Estimated by a model fitted to DFT

When the orthorhombic RuSb2(101)/cubic Li3Sb(100) interface is calculated with estimated r2SCAN+rVV10, the W_sep is 1.55 J/m2.
When the cubic TaN(100)/cubic Mg2Ge(110) interface is calculated with estimated r2SCAN+rVV10 (remark: this method failed a lab check: work of separation), the W_sep is 1.49 J/m2.
When the trigonal Sb2Te(0001)/trigonal SnS2(0001) interface is calculated with estimated r2SCAN+rVV10 (remark: this method failed a lab check: work of separation), the W_sep is 0.27 J/m2.
We ran estimated r2SCAN+rVV10 on the rhombohedral HgIn(01-12)/cubic HfN(100) interface and found that its W_sep is 1.58 J/m2.
We ran estimated r2SCAN+rVV10 on the monoclinic MnPS3(001)/orthorhombic Ag2SO4(001) interface and found that its W_sep is 0.42 J/m2.
When P63/mmc Cr2AlC(0001) on R3m InSe(0001) is calculated with estimated r2SCAN+rVV10 (remark: this method failed a lab check: work of separation), the W_sep is 1.81 J/m2.
We ran estimated r2SCAN+rVV10 on the cubic HfB12(110)/hexagonal NbSe2(0001) interface and found that its W_sep is 1.64 J/m2.
When the hexagonal TaB2(10-11)/tetragonal Sm2O2Te(101) interface is calculated with estimated r2SCAN+rVV10 (remark: this method failed a lab check: work of separation), the W_sep is 1.13 J/m2.
When Mg(0001) on top of LiTaO3(11−20) (lithium niobate structure) is calculated with estimated r2SCAN+rVV10 (remark: this method failed a lab check: a work of adhesion's change between two substrates), the W_sep is 1.14 J/m2.
We ran estimated r2SCAN+rVV10 on the fluorite CaF2(110)/cubic Li2AgSb(110) interface and found that its W_sep is 0.96 J/m2.
When Fd-3m Ca2Ta2O7(100) on P63mc CdSe(10-10) is calculated with estimated r2SCAN+rVV10, the W_sep is 0.69 J/m2.
When Fm-3m NbC(100) on I4/mmm WSi2(110) is calculated with estimated r2SCAN+rVV10, the W_sep is 2.69 J/m2.
We ran estimated r2SCAN+rVV10 on the anti-Ruddlesden-Popper Ca4P2O(001)/half-Heusler ZrCoBi(100) interface and found that its W_sep is 1.73 J/m2.
We ran estimated r2SCAN+rVV10 on Fd-3m LiZn(100) on P6/mmm SrPd5(10-10) and found that its W_sep is 3.19 J/m2.
We ran estimated r2SCAN+rVV10 on Fm-3m Co2MnGe(111) on P42/nmc Nb4O5(201) and found that its W_sep is 2.85 J/m2.
We ran estimated r2SCAN+rVV10 on Sc(0001) on top of MoN(0001) (δ-MoN structure) (remark: this method has passed no lab check, and failed one on pairs that react) and found that its W_sep is 5.32 J/m2.
We ran estimated r2SCAN+rVV10 on the tetragonal Ag2BaGeS4(110)/layered LiNbO2(0001) interface and found that its W_sep is 0.8 J/m2.
When Pm-3m LaPd3(100) on Fddd TiSi2(111) is calculated with estimated r2SCAN+rVV10, the W_sep is 3.56 J/m2.
We ran estimated r2SCAN+rVV10 on I4/mcm V5Si3(101) on I4/m Ti5Se4(100) and found that its W_sep is 2.04 J/m2.
We ran estimated r2SCAN+rVV10 on Cmcm TiSi2(001) on Fm-3m TaN(100) and found that its W_sep is 2.25 J/m2.
When the rhombohedral SrNiF6(11-20)/rhombohedral GaF3(0001) interface is calculated with estimated r2SCAN+rVV10, the W_sep is 0.36 J/m2.
We ran estimated r2SCAN+rVV10 on Pm-3m NdB6(111) on R-3c InF3(01-12) (remark: this method failed a lab check: work of separation) and found that its W_sep is 1.06 J/m2.
We ran estimated r2SCAN+rVV10 on I4/mmm Pt2Si(101) on P63mc CdBr2(0001) [4H polytype] (remark: this method failed a lab check: work of separation) and found that its W_sep is 0.5 J/m2.
When P-62m CaAgAs(10-10) on Cmc21 Cs2Se3(110) is calculated with estimated r2SCAN+rVV10, the W_sep is 0.87 J/m2.
We ran estimated r2SCAN+rVV10 on Pm-3n Mo3Ge(100) on Pm-3m TbMg(100) and found that its W_sep is 3.09 J/m2.
When the tetragonal Hf3Si2(110)/cubic La(111) interface is calculated with estimated r2SCAN+rVV10, the W_sep is 3.18 J/m2.
When the rhombohedral NaTmS2(0001)/tetragonal Sr2TiO4(001) interface is calculated with estimated r2SCAN+rVV10, the W_sep is 0.65 J/m2.
We ran estimated r2SCAN+rVV10 on the Heusler Co2MnGe(110)/cubic SiC2N4(110) interface (remark: this method failed a lab check: work of separation) and found that its W_sep is 0.87 J/m2.
We ran estimated r2SCAN+rVV10 on the orthorhombic AlInN2(010) [wurtzite (10-10)]/orthorhombic BaAu2P4(001) interface and found that its W_sep is 1.71 J/m2.
We ran estimated r2SCAN+rVV10 on the rock-salt TbAs(100)/orthorhombic Ru4Si3(001) interface and found that its W_sep is 2.13 J/m2.
When the orthorhombic NbB(010)/orthorhombic InOF(011) interface is calculated with estimated r2SCAN+rVV10 (remark: this method failed a lab check: work of separation), the W_sep is 2.95 J/m2.
When the CaCu5-type ThIr5(11-21)/tetragonal Ba2ZnN2(101) interface is calculated with estimated r2SCAN+rVV10 (remark: this method failed a lab check: work of separation), the W_sep is 2.06 J/m2.